Approximate values from a learned model for known or invented materials (not simulated directly)

Within ML-r²SCAN shifted to the HSE06 gap, Ac4H8Ir3S6IO2 (P-1) is found to have a refractive index at a wavelength of 589 nm of 2.8.
Y2Se2S (P-3m1) was studied in ML-r²SCAN shifted to the HSE06 gap, where its refractive index at a wavelength of 589 nm equals 2.7.
Within ML-r²SCAN+U shifted to the HSE06 gap, NiCo(NO4)(OH) (P-3) is found to have a refractive index at a wavelength of 589 nm of 1.9.
Within ML-r²SCAN+rVV10 shifted to the HSE06 gap, Rb7LiPt4Br3Cl15 (P3m1) is found to have a refractive index at a wavelength of 589 nm of 1.9.
GaAg2BiCl8 (Pnma) was studied in ML-r²SCAN+rVV10 shifted to the HSE06 gap, where its refractive index at a wavelength of 589 nm equals 2.0.
Sr2Cu2TeSF2 (P21/m) was studied in ML-r²SCAN shifted to the HSE06 gap, where its refractive index at a wavelength of 589 nm equals 2.5.
Within ML-r²SCAN+rVV10 shifted to the HSE06 gap, HgCd2SeS2 (I-4m2) is found to have a refractive index at a wavelength of 589 nm of 2.7.
CuAl3(PC4)4 (Pm) was studied in ML-r²SCAN+U shifted to the HSE06 gap, where its refractive index at a wavelength of 589 nm equals 2.8.
Within ML-r²SCAN+rVV10 shifted to the HSE06 gap, Rb6NbTlAs4 (Pnma) is found to have a refractive index at a wavelength of 589 nm of 3.4.
C14H12Cl3B5Os (C2/c) was studied in ML-r²SCAN+rVV10 shifted to the HSE06 gap, where its refractive index at a wavelength of 589 nm equals 2.0.
Within an ML model of an independent-particle absorption spectrum (r²SCAN, shifted to HSE06's gap), GaYO3 (P21/c) is found to have a refractive index at a wavelength of 589 nm of 1.9.
N3H3Se3F4 (C2/c) was studied in ML-r²SCAN+rVV10 shifted to the HSE06 gap, where its refractive index at a wavelength of 589 nm equals 2.1.
Within ML-r²SCAN shifted to the HSE06 gap, CuAlZr2O8 (C2/c) is found to have a refractive index at a wavelength of 589 nm of 2.8.
Within ML-r²SCAN+rVV10 shifted to the HSE06 gap, C14H14Cu2Br2N4 (P-1) is found to have a refractive index at a wavelength of 589 nm of 2.0.
Within ML-r²SCAN+rVV10 shifted to the HSE06 gap, K2Sc2Cu6Sb4S13 (P1) is found to have a refractive index at a wavelength of 589 nm of 3.2.
K2MgHfTe4 (P2/m) was studied in ML-r²SCAN+rVV10 shifted to the HSE06 gap, where its refractive index at a wavelength of 589 nm equals 3.2.